Estimated by a model fitted to DFT

baddeleyite-type HfO2, nearest-neighbour configuration of one Li atom in an interstitial position and an extra Mn atom between lattice sites
functional: surrogate HSE06
charge-neutral pair binding energy: 1.53 eV

diamond cubic Si in Fd-3m, palladium at a silicon site paired with an extra, interstitial silicon atom
functional: ML-predicted HSE06
complex binding energy for total charge -1: 2.36 eV

α-Al2O3 in R-3c, first-neighbour pair formed by the O vacancy and substitutional Sc on the Al site
functional: surrogate HSE06
binding energy when E_F lies at mid-gap: 0.56 eV

HfZrO4 in Pc, Y on Hf's site next to interstitial Zr, an ordered alloy
functional: surrogate HSE06
binding energy (positive if they attract) (Y_Hf(-1) + Zr_i(-2) → Y_Hf–Zr_i(-3)): 0.03 eV

4H-SiC, Zn-on-Si substitution next to a single S atom replacing Si
functional: estimated HSE06
remark: shallow levels aren't counted
ε(0/-1) above the valence band maximum: 2.78 eV

crystalline InGaZnO4, with Ga and Zn ordered in rows, Ti_Ga substitutional defect in the first coordination shell of the F_i defect
functional: ML-estimated HSE06
fixed-charge binding energy for Ti_Ga(+1) + F_i(-1) → Ti_Ga–F_i(0): 0.64 eV

zinc-blende GaSb in F-43m, Mn atom occupying a Ga site paired with a vacancy on the Sb site
functional: ML-HSE06
binding energy (positive if they attract) (Mn_Ga(-1) + v_Sb(0) → Mn_Ga–v_Sb(-1)): 0.84 eV

alpha-quartz SiO2, Zr at a site normally held by Si directly beside Li on the Si sublattice
functional: ML-estimated HSE06
binding energy with the Fermi level at the conduction band's bottom: 0.14 eV

Si2N2O in Cmc21, one Nb atom in place of a host Si atom as a nearest neighbour of Y substituting for Si
functional: ML-HSE06
remark: shallow levels aren't counted
transition level above valence band (+2/+1): 0.08 eV

SiGe in F-43m, Sr migration by the interstitial mechanism, ordered zinc-blende, charge +2
functional: ML-predicted r2SCAN
hopping barrier for long-range diffusion: 1.71 eV

tetragonal GeO2, nearest-neighbor pair of interstitial fluorine and aluminum replacing a germanium atom
functional: ML-HSE06
energy gain upon Al_Ge(-1) + F_i(+1) → Al_Ge–F_i(0): 1.04 eV

wurtzite AlN, complex of Ta on the Al site and Zn at an Al site
functional: ML-estimated HSE06
remark: shallow levels aren't counted
transition level below conduction band (+1/0): 1.52 eV

cubic CdTe, nearest-neighbour pair of Cl substituting for Te and I at a site normally held by Te
functional: estimated HSE06
binding energy (positive if they attract) (between neutral defects): -0.13 eV

diamond (C), complex of vanadium in an interstitial position and a substitutional Hf atom
functional: ML-hybrid DFT (HSE06)
remark: shallow levels aren't counted
transition level above valence band (+2/+1): 1.79 eV

beta-Ga2O3 in C2/m, Ta on Ga's site next to a vacancy of Ga
functional: ML-predicted HSE06
remark: shallow levels aren't counted
location of ε(+1/0) above the valence band edge: 1.34 eV

wurtzite GaN in P63mc, 1NN complex of Mn at a site normally held by Ga with one Ag atom in place of a host Ga atom
functional: ML-estimated HSE06
remark: shallow levels aren't counted
-2/-3 thermodynamic level (from VBM): 2.82 eV

cubic BN, nearest-neighbor pair of Sr in place of one B atom and O at a N site
functional: surrogate HSE06
remark: shallow levels aren't counted
transition level above valence band (+2/+1): 0.07 eV

ceria (CeO2), N on O's site next to interstitial Mn
functional: ML-predicted HSE06
remark: shallow levels aren't counted
transition level above valence band (+1/0): 2.48 eV

zinc-blende BAs, C_As-In_B pair
functional: ML-predicted HSE06
remark: shallow levels aren't counted
position of the 0/-1 level above the VBM: 0.12 eV

fcc Au, vacancy-assisted Sn on Au sites (with V_Au)
functional: ML-r2SCAN
long-range migration barrier: 0.53 eV

ZnTe in F-43m, Ga migration by the interstitial mechanism, zinc-blende, charge 0
functional: ML-estimated HSE06
migration barrier: 0.94 eV

SnO2 in P42/mnm, interstitial I atom carrying total charge +3, rutile
functional: ML-r2SCAN
hopping barrier for long-range diffusion: 1.23 eV

hafnon (HfSiO4), complex of Be at a Hf site and a missing O atom
functional: surrogate HSE06
binding energy (positive if they attract) (Be_Hf(-2) + v_O(0) → Be_Hf–v_O(-2)): 0.2 eV

zinc-blende GaAs, Li_i defect directly beside interstitial Mn
functional: ML-estimated HSE06
binding energy when E_F lies at mid-gap: 0.01 eV

rock-salt MgO, complex of a Na atom occupying a Mg site and a C atom at an interstitial site
functional: estimated HSE06
binding energy (positive if they attract) (Na_Mg(-1) + C_i(+4) → Na_Mg–C_i(+3)): 2.25 eV

Ge, interstitial Ba atoms with charge +2, diamond-cubic
functional: surrogate r2SCAN
diffusion barrier: 1.38 eV

WSe2, mobile interstitial Sn with charge +2, bulk 2H
functional: estimated r2SCAN
kinetic barrier to long-range diffusion: 1.59 eV

β-Si3N4 in P63/m, one Al atom in place of a host Si atom next to Ga substituting for Si
functional: ML-estimated HSE06
Fermi-level-dependent binding energy at the valence band's top: 0.31 eV

bixbyite In2O3 in Ia-3, one Se atom in place of a host O atom in the first coordination shell of the O monovacancy
functional: ML-predicted HSE06
binding energy of the neutral pair: 0.52 eV

hexagonal La2O3, extra, interstitial C atom next to interstitial N
functional: ML-estimated HSE06
binding energy associated with C_i(+4) + N_i(-1) → C_i–N_i(+3): 1.98 eV

AlAs in F-43m, Si migration by the interstitial mechanism, zinc-blende, charge +2
functional: ML-predicted r2SCAN
migration barrier: 1.06 eV

In0.5Ga0.5As, with In and Ga in alternate (001) planes (the real alloy is mostly random), Li_In-Si_In pair
functional: estimated HSE06
binding energy (positive if they attract) (Li_In(-2) + Si_In(+1) → Li_In–Si_In(-1)): 0.56 eV